Estimated by a model fitted to DFT

## Fm-3m Cu(100)/P-3m1 Tm2O2S(01-11) interface
ML-r2SCAN+rVV10 results
remark: this method failed a lab check: work of separation
work of separation: 1.38 J/m²

## R-3m KTbS2(10-14)/I-42d ZnGeAs2(110) interface
ML-r2SCAN+rVV10 results
work of separation: 0.45 J/m²

## CuZn(110) on LaAlO3(10−10) (rhombohedral perovskite structure)
ML-r2SCAN+rVV10 results
remark: this method failed a lab check: a work of adhesion's change between two substrates
work of separation: 0.82 J/m²

## Fm-3m Cu(100)/Pm-3m YPt3(100) interface
ML-r2SCAN+rVV10 results
work of separation: 3.93 J/m²

## Pnma TiSi(110)/P42/mnm TaO2(100) interface
ML-r2SCAN+rVV10 results
work of separation: 1.72 J/m²

## Fm-3m K2S(111) on Cmcm TlI(111)
ML-r2SCAN+rVV10 results
work of separation: 0.34 J/m²

## P6/mmm TaB2(10-11) on Fm-3m NaBr(110)
ML-r2SCAN+rVV10 results
remark: this method failed a lab check: work of separation
work of separation: 0.56 J/m²

## Pm-3m LaPd3(110)/I4/m Nb5Se4(100) interface
ML-r2SCAN+rVV10 results
work of separation: 1.33 J/m²